# Properties predicted by machine learning for materials that may not exist

Formula, Symmetry, System, Theory, Remark, Result
"SiO2 (01-11) (P3_221) covered by CaPdF6 (01-12) (R-3), lattice match 2", -, -, ML-r2SCAN+rVV10 with HSE06 band edges, -, valence band offset (CaPdF6 relative to SiO2) -0.9 eV
Ge2 Ir1 Pr1, Cmcm, -, ML-r2SCAN, -, shear modulus 42 GPa
Ca6 Cr3 O18 Ta1 U2(011) slab, P2_12_12_1, -, ML-r2SCAN+U, -, surface energy γ 1.3 J m-2
O6 Si1 Te2, P2_1/c, Cl_{O}, ML-r2SCAN with HSE06 band edges, further charges may be stable, E(0/+) - E_VBM 3.2 eV
B1 Fe3(001) slab, I-42m, -, ML-r2SCAN, -, WF 4.7 eV
As1 Bi1 Ca2 Cs2(001) slab, P4mm, -, ML-r2SCAN, -, IP 2.0 eV
Ge1 Li1, Pc, -, ML-r2SCAN, -, plasma energy 2.1 eV
"crystalline Nb3Al/amorphous Al2O3, interfacial oxygen 4.5 nm⁻²", -, -, ML-r2SCAN, a learned potential made the glass, ideal work of separation with unrelaxed surfaces 2.2 J m-2
ZrSi on GaN(10-10), -, -, ML-r2SCAN, -, interface energy E_int 1.0 J m-2
Ge1 Ni2 P1(110) slab, Pbca, -, ML-r2SCAN+rVV10, -, WF 4.9 eV
Ba3GeS5, Pnma, "Ba migration by the vacancy mechanism, charge: 2, path: the easiest", ML-HSE06 on a learned potential's paths, -, E_m 1.0 eV
S2Fe12P7, Pm, -, ML-r2SCAN, -, E_form -0.4 eV per atom
LiC3O3N3H3Cl, R3m, -, ML-r2SCAN and r2SCAN+rVV10, -, ε_s 4.4
crystalline ScTiN2 on amorphous Al2O3 with 4.5 O/nm² between them, -, -, ML-r2SCAN, a learned potential made the glass, ideal work of separation with unrelaxed surfaces 4.3 J m-2
CaxPb1−xHfO3 (x = 0.5)/BaZrO3 heterostructure grown on PbSnO3(001), -, -, an ML model of a dielectric-dependent hybrid + SOC, this method failed a lab check, valence band offset (Ca0.5Pb0.5HfO3 relative to BaZrO3) 1.4 eV
Cd3 Mg3 Mn2 Se8, C2/c, -, ML-r2SCAN+rVV10, -, predicted band-gap energy 1.7 eV